{"formula": "Fe2 Mg1 N1 Ni1", "sg": "P4/mmm, #123", "xc": "ML-r2SCAN meta-GGA", "imaginary part of the interband dielectric function at 1.5 eV": 18.4}
{"formula": "Ba6Tc2Bi3SbO18", "sg": "P-3m1", "xc": "ML-r2SCAN meta-GGA", "imaginary part of the interband dielectric function at 1.5 eV": 1.70}